Estimates for ideal, clean interfaces

Crystal	Theory	Remark	Work of separation [J m⁻²]
orthorhombic Ti3B4(001) on a rhombohedral CdCN2(01-12) substrate	estimated r2SCAN+rVV10	this method failed a lab check: work of separation	2.1
face-centered cubic Pb(111) on a cubic ScPd3(111) substrate	estimated r2SCAN+rVV10	-	2.1